Estimated by a model fitted to DFT

| Crystal | Case | Method | Binding energy Eb for Fermi level at the host's own trapped hole's level (energy released on pairing) [eV] |
|---|---|---|---|
| monoclinic gallia | substitutional B on the Ga site adjacent to substitutional Sn on the Ga site | estimated HSE06 hybrid DFT | -0.2 |